Neural-network predictions for known or invented materials.

ScGa2 in contact with Ge (111) / ML-r2SCAN with HSE06 band edges (remark: this method failed a lab check) / electron barrier: 0.36 eV
Co9Pd10Ge8 in Cm, (010) surface plane / ML-r²SCAN / surface energy: 1.36 J/m2
Mg5In4Ga6Pd15 in R-3, (2-1-16) surface / ML-r²SCAN / work function: 4.32 eV
Cs3ReO4 in I-42m, (001) surface plane / ML-r²SCAN / ionization energy: 1.88 eV
LaGd15Ga16O48 in R3 / ML-r²SCAN / formation energy: -2.92 eV/atom
crystalline Hf3Ti on amorphous Al2O3 / ML-r²SCAN (remark: a learned potential made the glass) / unrelaxed work of separation: 4.18 J/m²
Au31InS16 in R-3m, (01-12) surface plane, from the bulk band edges / ML-HSE06 / ionization energy: 6.47 eV
a-Al–Hf–Y–Sr–O (22.7 at.% Al, 9.6 at.% Hf, 4.2 at.% Y, 1.9 at.% Sr and 61.5 at.% O) / ML-r2SCAN with HSE06's shift (remark: a learned potential made the glass; this method failed a lab check) / predicted Tauc gap: 5.84 eV
Si2Ge4Se3S6O3 in P-4n2 / ML-r²SCAN / shear modulus: 11.7 GPa
In0.125Ga0.875As0.25Sb0.75/AlxGa1−xSb (x = 0.5) heterostructure, strained to In0.875Al0.125As (001) / ML-HSE06 with spin–orbit coupling (remark: this method failed a lab check) / hole barrier from the first layer into the second: 0.08 eV
ZrCoB metallic glass (atomic ratio Zr:Co:B = 49:24:27) / ML-r²SCAN (remark: a learned potential made the glass) / density: 6.77 g/cm³
ErAuSn (110)/SrTiN2 (001) junction / ML-r2SCAN+rVV10 (remark: this method failed a lab check) / work of separation: 1.09 J/m²
ZrPd3 in contact with Ge (110) / ML-r2SCAN with HSE06 band edges (remark: this method failed a lab check) / electron barrier: 0.53 eV
amorphous P56Te21S23 / ML-r2SCAN+rVV10 (remark: a learned potential made the glass) / density: 3.39 g/cm³
HfNb3In2C2 in P3m1, (10-11) surface plane / ML-r2SCAN+rVV10 / surface energy: 2.28 J/m2
TiAl2Ni4O6 in Immm / ML-r²SCAN / bulk modulus: 201 GPa
a-Ga–Y–Mg–O–N (33.5 at.% Ga, 10.1 at.% Y, 2.3 at.% Mg, 27.1 at.% O and 27.1 at.% N) / ML-r2SCAN+rVV10 (remark: a learned potential made the glass) / Young's modulus: 125 GPa
Pt3Os/a-ZrO2 stack, with 7 O/nm² at the interface / ML-r²SCAN (remark: a learned potential made the glass; this method failed a lab check) / effective work function: 5.93 eV
cesium tetrachlorocadmate (Cs2CdCl4) in I4/mmm / ML-r2SCAN and r2SCAN+rVV10 / electronic permittivity: 2.76
Sr in Ni at 800 K / ML-r²SCAN / free energy of segregation to grain boundaries: -2.17 eV
Ca3In2O6 in I4/mmm / ML-r2SCAN+rVV10, quasi-harmonic to first order / mean linear thermal expansion at 300 K by r2SCAN: 12.7 10⁻⁶/K
LaSc3S6 in P21/m / ML-r²SCAN / shear modulus: 40.3 GPa
KNbxSb1−xO3 (x = 0.75)/AgNbO3 heterostructure, strained to NaNbO3 (001) / an ML model of a dielectric-dependent hybrid with spin–orbit coupling (remark: this method failed a lab check) / hole barrier from the first layer into the second: -1.25 eV
InMoTe2Br in Pca21, Br vacancy defect, under the most favorable growth conditions for the defect / ML-r2SCAN+rVV10 with HSE06 band edges (remark: further charges may be stable) / formation energy with Fermi level in mid gap: 1.24 eV